{"formula": "TaSn2 contact on CdS(0001)", "xc": "ML-r2SCAN with HSE06 band edges", "remark": "this method failed a lab check", "n-SBH [eV]": 0.0}
{"formula": "ZrRh3 contact on Si(110)", "xc": "ML-r2SCAN with HSE06 band edges", "remark": "this method failed a lab check", "n-SBH [eV]": 0.6}
{"formula": "Pd contact on Ge(110)", "xc": "ML-r2SCAN with HSE06 band edges", "remark": "this method failed a lab check", "n-SBH [eV]": 0.7}
{"formula": "VIr contact on Ge(111)", "xc": "ML-r2SCAN with HSE06 band edges", "remark": "this method failed a lab check", "n-SBH [eV]": 0.6}
{"formula": "VSn2 contact on GaAs(001)", "xc": "ML-r2SCAN with HSE06 band edges", "remark": "this method failed a lab check", "n-SBH [eV]": 0.8}
{"formula": "HfMo2 contact on O-terminated diamond(001)", "xc": "ML-r2SCAN with HSE06 band edges", "remark": "this method failed a lab check", "n-SBH [eV]": 3.3}
{"formula": "MgY contact on AlGaSb2(110)", "xc": "ML-r2SCAN with HSE06 band edges", "remark": "this method failed a lab check", "n-SBH [eV]": 0.3}
{"formula": "TiCu contact on diamond(110)", "xc": "ML-r2SCAN with HSE06 band edges", "remark": "this method failed a lab check", "n-SBH [eV]": 4.3}
{"formula": "ScZn contact on CdTe(001)", "xc": "ML-r2SCAN with HSE06 band edges", "remark": "this method failed a lab check", "n-SBH [eV]": 0.2}
{"formula": "NbIr contact on ZnSe(001)", "xc": "ML-r2SCAN with HSE06 band edges", "remark": "this method failed a lab check", "n-SBH [eV]": 1.2}
{"formula": "ScPd3 on Ge(110)", "xc": "ML-r2SCAN with HSE06 band edges", "remark": "this method failed a lab check", "n-SBH [eV]": 0.5}
{"formula": "Rh2P contact on CdTe(001)", "xc": "ML-r2SCAN with HSE06 band edges", "remark": "this method failed a lab check", "n-SBH [eV]": 0.5}
{"formula": "RuGa contact on Si(001), with segregated Bi", "xc": "ML-r2SCAN with HSE06 band edges", "remark": "this method failed a lab check", "n-SBH [eV]": 0.5}
{"formula": "TiPt8 contact on Si(001), with segregated S", "xc": "ML-r2SCAN with HSE06 band edges", "remark": "this method failed a lab check", "n-SBH [eV]": 0.5}
{"formula": "SrSi contact on ZnO(0001)", "xc": "ML-r2SCAN with HSE06 band edges", "remark": "this method failed a lab check", "n-SBH [eV]": -0.8}
{"formula": "V5Si3 contact on AlN(000-1)", "xc": "ML-r2SCAN with HSE06 band edges", "remark": "this method failed a lab check", "n-SBH [eV]": 2.6}